Approximate values: calculated results with some random noise added.

The binding energy (positive if they attract) (between neutral defects) obtained with approximate hybrid DFT (HSE06) for a Hf(Y)-Hf(Y) pair in C-type yttrium(III) oxide is 0.3 eV.
Within approximate hybrid DFT (HSE06), the binding energy (positive if they attract) (between neutral defects) for a H(i)-Ti(Al) pair in sapphire (aluminium oxide) comes to 1.92 eV.
Approximate hybrid DFT (HSE06) predicts the binding energy (positive if they attract) (between neutral defects) for Hf on Al's site next to Hf on Al's site in α-Al2O3 (R-3c) to be 2.00 eV.
Turning to C on Si's site next to Ge on Si's site in diamond cubic Si (Fd-3m), the approximate hybrid DFT (HSE06) binding energy (positive if they attract) (between neutral defects) amounts to about -0.5 eV.
With approximate hybrid DFT (HSE06), the binding energy (positive if they attract) (between neutral defects) for a V(O)-V(Mg) pair in magnesia (MgO) is 7.24 eV.
At the approximate hybrid DFT (HSE06) level, the binding energy (positive if they attract) (between neutral defects) for Al on Y's site next to Al on Y's site in cubic Y2O3 (Ia-3) is 0.26 eV.
With exchange and correlation described by approximate hybrid DFT (HSE06), the binding energy (positive if they attract) (between neutral defects) for a C(i)-B(C) pair in 4H-silicon carbide is 2.56 eV.
Approximate hybrid DFT (HSE06) | Ti on Mg's site next to interstitial H in MgO (Fm-3m) | binding energy (positive if they attract) (between neutral defects) | 2.46 eV
Modelling an O(N)-C(Si) pair in beta-silicon nitride (remark: the host may rearrange around O_N(0)) with approximate hybrid DFT (HSE06), one finds that the binding energy (positive if they attract) (between neutral defects) is 2.37 eV.
If you need the binding energy (positive if they attract) (between neutral defects) for Al on Ga's site next to a vacancy of Ga in wurtzite GaN (P63mc), approximate hybrid DFT (HSE06) gives -0.3 eV.
The binding energy (positive if they attract) (between neutral defects) for a Li(Mg)-B(Mg) pair in magnesia (MgO), according to approximate hybrid DFT (HSE06), is 6.44 eV.
Density functional theory with approximate hybrid DFT (HSE06) puts the binding energy (positive if they attract) (between neutral defects) for a V(O)-V(O) pair in hexagonal lanthanum(III) oxide (P-3m1, trigonal) at -0.67 eV.
With exchange and correlation described by approximate hybrid DFT (HSE06), the binding energy (positive if they attract) (between neutral defects) for a Si(As)-Be(B) pair in cubic boron arsenide is -0.01 eV.
